Surrogate-model predictions

compound & symmetry & case & functional & migration barrier [eV] \\
\hline
HfZrO4 & Pc & Cu migration by the interstitial mechanism, ordered ferroelectric, charge +2 & surrogate HSE06 hybrid DFT & 2.02 \\
zincblende ZnTe & F-43m, no. 216 & migration of the P interstitial, 1- charge state & ML-HSE06 hybrid DFT & 0.72 \\